Sr$_{0.73}$Ga$_{0.27}$O$_x$ glass
functional: ML-r2SCAN
remark: a learned potential made the glass
formation energy per atom (ΔE$_f$): -2.74 eV/atom

Ge–Se–S glass (30 at.% Ge, 23 at.% Se and 47 at.% S)
functional: ML-r2SCAN+D3
remark: a learned potential made the glass
formation energy per atom (ΔE$_f$): -0.21 eV/atom